crystal, theory, remark, unrelaxed work of separation [J/m²]
Au3Sn/HfO2 interface, ML-DFT (r2SCAN), a learned potential made the glass, 0.60
"Zr3Pt/HfO2 interface, with 4.5 interfacial O atoms per nm²", ML-DFT (r2SCAN), a learned potential made the glass, 3.77
Os3Al/SiO2 interface, ML-DFT (r2SCAN), a learned potential made the glass, 1.02
"TlW/ZrO2 interface, with 4.5 interfacial O atoms per nm²", ML-DFT (r2SCAN), a learned potential made the glass, 1.99
crystalline TaHfC2/ZrO2 interface, ML-DFT (r2SCAN), a learned potential made the glass, 2.18
crystalline MoWC2 on amorphous ZrO2, ML-DFT (r2SCAN), a learned potential made the glass, 1.54
Co3Ni/SiO2 interface, ML-DFT (r2SCAN), a learned potential made the glass, 0.91
Ca3Al/SiO2 interface, ML-DFT (r2SCAN), a learned potential made the glass, 2.95
Al3Ba on amorphous SiO2, ML-DFT (r2SCAN), a learned potential made the glass, 1.50
Ni3V/Al2O3 interface, ML-DFT (r2SCAN), a learned potential made the glass, 1.74
crystalline Nb3TiC4/HfO2 interface, ML-DFT (r2SCAN), a learned potential made the glass, 1.55
"crystalline Zr/Al2O3 interface, with 7 interfacial O atoms per nm²", ML-DFT (r2SCAN), a learned potential made the glass, 2.43
crystalline ZnMoC2/Al2O3 interface, ML-DFT (r2SCAN), a learned potential made the glass, 1.56
AuZr on amorphous HfO2 with 2 O/nm² between them, ML-DFT (r2SCAN), a learned potential made the glass, 3.58
"largely disordered Pb3Zr/HfSiO4 interface, with 2 interfacial O atoms per nm²", ML-DFT (r2SCAN), a learned potential made the glass, 1.32
"crystalline Cr3W/HfO2 interface, with 7 interfacial O atoms per nm²", ML-DFT (r2SCAN), a learned potential made the glass, 2.65
AuPd/ZrO2 interface, ML-DFT (r2SCAN), a learned potential made the glass, 0.85
crystalline W3YN4/HfSiO4 interface, ML-DFT (r2SCAN), a learned potential made the glass, 1.25
Hf3Be/HfO2 interface, ML-DFT (r2SCAN), a learned potential made the glass, 3.87
CaNi/ZrO2 interface, ML-DFT (r2SCAN), a learned potential made the glass, 2.80
largely disordered Pb3Ba on amorphous HfO2, ML-DFT (r2SCAN), a learned potential made the glass, 1.48
crystalline ZrC on amorphous ZrO2, ML-DFT (r2SCAN), a learned potential made the glass, 2.08
"IrW/Al2O3 interface, with 7 interfacial O atoms per nm²", ML-DFT (r2SCAN), a learned potential made the glass, 1.84
VIr on amorphous HfO2, ML-DFT (r2SCAN), a learned potential made the glass, 3.18